Machine-learning estimates, not calculations

According to ML-r2SCAN+rVV10, yttrium tantalate (010) on a zinc telluride (110) substrate has an interface separation energy of 0.24 J m-2.

According to ML-r2SCAN+rVV10, zirconium digermanide (010) on a Ti3AlN(110) substrate has an interface separation energy of 3.94 J m-2.

At the ML-r2SCAN+rVV10 level, titanium aluminum carbide 312 (0001) on a Zr5Al3C(0001) substrate shows an interface separation energy of 3.66 J m-2.

At the ML-r2SCAN+rVV10 level, NdPt2(100) on a hexagonal yttrium disilicide (10-10) substrate shows an interface separation energy of 3.08 J m-2.

At the ML-r2SCAN+rVV10 level, calcium(001) on a zirconium nitride (110) substrate (remark: this method has passed no lab check, and failed one on pairs that react) shows a work of interfacial separation per unit area of 2.36 J m-2.

According to ML-r2SCAN+rVV10, Fd-3m SrPd2(111) on Im-3m Ta(100) has an interface separation energy of 2.82 J m-2.

At the ML-r2SCAN+rVV10 level, strontium nitride iodide (11-20) on a germanium(111) substrate shows an interface separation energy of 1.21 J m-2.

At the ML-r2SCAN+rVV10 level, Ir2Si(010) on a NbPd3(001) substrate shows an interface separation energy of 5.1 J m-2.

According to ML-r2SCAN+rVV10, P63mc CdBr2(0001) on I41/amd Mg2NF(100) has an interface separation energy of 0.35 J m-2.

According to ML-r2SCAN+rVV10, I4/mmm MoSi2(001) on F-43m ZnSe(110) (remark: this method failed a lab check: work of separation) has an interface separation energy of 0.86 J m-2.

According to ML-r2SCAN+rVV10, Cmcm NiB(111) on I4/mmm K2MgH4(001) (remark: this method failed a lab check: work of separation) has an interface separation energy of 0.67 J m-2.

According to ML-r2SCAN+rVV10, diyttrium carbide (0001) on a zirconium carbide (100) substrate has an interface separation energy of 2.21 J m-2.

At the ML-r2SCAN+rVV10 level, neodymium aluminate (10-14) on a tantalum oxynitride (100) substrate shows an interface separation energy of 2 J m-2.

According to ML-r2SCAN+rVV10, cubic lead titanate (100) on a calcium sulfide (100) substrate has an interface separation energy of 1.71 J m-2.

According to ML-r2SCAN+rVV10, molybdenum disilicide (001) on an ErMg(111) substrate has an interface separation energy of 3.33 J m-2.

According to ML-r2SCAN+rVV10, cobalt disilicide (111) on a niobium diboride (0001) substrate has an interface separation energy of 4.76 J m-2.